Ba<sub>2</sub>ZrO<sub>4</sub>(001)/Sr<sub>2</sub>NI(0001) interface by ML-r²SCAN+rVV10 (remark: this method failed a lab check) -> work of separation 0.2 J/m²
Cu(100)/Cu(111) interface, coincidence cell 4 by ML-r²SCAN+rVV10 (remark: this method failed a lab check) -> work of separation 3.5 J/m²
ErAs(100)/ZrTe<sub>3</sub>(001) interface by ML-r²SCAN+rVV10 (remark: this method failed a lab check) -> work of separation 0.5 J/m²
Nb<sub>3</sub>Pt(110)/ErAuSn(110) interface by ML-r²SCAN+rVV10 (remark: this method failed a lab check) -> work of separation 3.3 J/m²
AlN(11-20)/ZnP<sub>2</sub>(001) interface by ML-r²SCAN+rVV10 (remark: this method failed a lab check) -> work of separation 1.2 J/m²
Fm-3m NaF(100) on P-3m1 HfTe2(0001) by ML-r²SCAN+rVV10 (remark: this method failed a lab check) -> work of separation 0.2 J/m²
GeS(001)/ZnTe(110) interface by ML-r²SCAN+rVV10 (remark: this method failed a lab check) -> work of separation 0.2 J/m²
BaO(100)/HoTl(110) interface by ML-r²SCAN+rVV10 (remark: this method failed a lab check) -> work of separation 1.4 J/m²
RuO<sub>2</sub>(101)/LaInO<sub>3</sub>(100) interface by ML-r²SCAN+rVV10 (remark: this method failed a lab check) -> work of separation 2.0 J/m²
RuGe(110)/CsAuCl<sub>3</sub>(001) interface by ML-r²SCAN+rVV10 (remark: this method failed a lab check) -> work of separation 0.6 J/m²
Mo<sub>3</sub>Si(110)/LaAsTe(001) interface by ML-r²SCAN+rVV10 (remark: this method failed a lab check) -> work of separation 2.6 J/m²
Rh<sub>2</sub>P(111)/CaMg<sub>2</sub>Bi<sub>2</sub>(0001) interface by ML-r²SCAN+rVV10 (remark: this method failed a lab check) -> work of separation 1.7 J/m²
Cu<sub>2</sub>ZnSiS<sub>4</sub>(110)/TiNiSn(110) interface by ML-r²SCAN+rVV10 (remark: this method failed a lab check) -> work of separation 1.3 J/m²
Co<sub>2</sub>AlSi<sub>2</sub>(01-11)/YSb(100) interface by ML-r²SCAN+rVV10 (remark: this method failed a lab check) -> work of separation 1.5 J/m²
Ir(100)/Rb<sub>2</sub>Se(110) interface by ML-r²SCAN+rVV10 (remark: this method failed a lab check) -> work of separation 1.4 J/m²
SiS<sub>2</sub>(010)/FeS<sub>2</sub>(100) interface by ML-r²SCAN+rVV10 (remark: this method failed a lab check) -> work of separation 0.4 J/m²
MgGeP<sub>2</sub>(001)/CaZn<sub>2</sub>P<sub>2</sub>(10-11) interface by ML-r²SCAN+rVV10 (remark: this method failed a lab check) -> work of separation 0.8 J/m²
P-31m CaSb2O6(11-20) on P4mm BaTiO3(100) by ML-r²SCAN+rVV10 (remark: this method failed a lab check) -> work of separation 1.6 J/m²
In(101)/Ga<sub>2</sub>Te<sub>5</sub>(100) interface by ML-r²SCAN+rVV10 (remark: this method failed a lab check) -> work of separation 0.5 J/m²
SrF<sub>2</sub>(110)/BaSnO<sub>3</sub>(100) interface by ML-r²SCAN+rVV10 (remark: this method failed a lab check) -> work of separation 1.1 J/m²
TbMg(111)/Mg<sub>3</sub>P<sub>2</sub>O<sub>8</sub>(011) interface by ML-r²SCAN+rVV10 (remark: this method failed a lab check) -> work of separation 1.0 J/m²
P63/mmc Nb2AlC(0001) on C2/c SrAl4O7(100) by ML-r²SCAN+rVV10 (remark: this method failed a lab check) -> work of separation 1.4 J/m²
ZnTiO<sub>3</sub>(0001)/TaAs(001) interface by ML-r²SCAN+rVV10 (remark: this method failed a lab check) -> work of separation 2.8 J/m²
Hf<sub>2</sub>N<sub>2</sub>S(01-11)/Si(100) interface, coincidence cell 4 by ML-r²SCAN+rVV10 (remark: this method failed a lab check) -> work of separation 1.4 J/m²
Cs<sub>2</sub>Se<sub>3</sub>(110)/Dy<sub>2</sub>O<sub>3</sub>(110) interface by ML-r²SCAN+rVV10 (remark: this method failed a lab check) -> work of separation 0.4 J/m²
P21/m PbTi3O7(001) on Fd-3m Si(100), fit 2 by ML-r²SCAN+rVV10 (remark: this method failed a lab check) -> work of separation 1.5 J/m²
hexagonal BN(0001)/Na<sub>2</sub>S(111) interface by ML-r²SCAN+rVV10 (remark: this method failed a lab check) -> work of separation 0.3 J/m²
Fm-3m Cu(100) on C2/c BiVO4(110), fit 3 by ML-r²SCAN+rVV10 (remark: this method failed a lab check) -> work of separation 0.8 J/m²
hexagonal La(0001)/Pd<sub>3</sub>P<sub>2</sub>S<sub>8</sub>(0001) interface by ML-r²SCAN+rVV10 (remark: this method failed a lab check) -> work of separation 2.5 J/m²
Amm2 BaTiO3(100) on F-43m TbNiSb(100) by ML-r²SCAN+rVV10 (remark: this method failed a lab check) -> work of separation 1.7 J/m²
P21/m MoTe2(001) on P-3m1 AgScSe2(10-10) by ML-r²SCAN+rVV10 (remark: this method failed a lab check) -> work of separation 0.3 J/m²
Pca21 ZrO2(100) on C2/m As2Te3(100) by ML-r²SCAN+rVV10 (remark: this method failed a lab check) -> work of separation 0.3 J/m²